| formula | symmetry | theory | result |
|---|---|---|---|
| Co₄La₂TeP₃ | P4̄m2, no. 115 | ML-DFT (r2SCAN) | ħω of the lowest plasmon 16.7 eV |
| C₁₃H₁₄Cl₂N₂Pa | P2₁/m, no. 11 | ML-r2SCAN+rVV10 | DFT+SOC formation energy -0.25 eV atom⁻¹ |
| Cs₃B₆H₁₂Te₄Br | P6₃mc, no. 186 | ML-DFT (r2SCAN) | largest thickness-shear coupling k² 0.6 % |
| La₃InPd₄Ba₂ | P2₁, no. 4 | ML-DFT (r2SCAN) | elastic stiffness constant C66 15.2 GPa |
| Au₄BiCa₂ | Immm, no. 71 | ML-DFT (r2SCAN) | imaginary dielectric function ε_2 (interband only) at 1 eV 30.5 |
| La₁₅Ga₁₅Co₂Ge₆Ir₃ | P6̄2m, no. 189 | ML-DFT (r2SCAN) | color coordinate L* 78.4 |
| monoclinic Ti₃Bi₄O₁₂ | - | ML-DFT (r2SCAN) | maximum longitudinal piezoelectric voltage coefficient 79 mV m/N |
| Cd₆Mg₃GeSe₁₁ | Pm, no. 6 | ML-DFT (r2SCAN) | c_V(298 K) 0.295 J/g·K |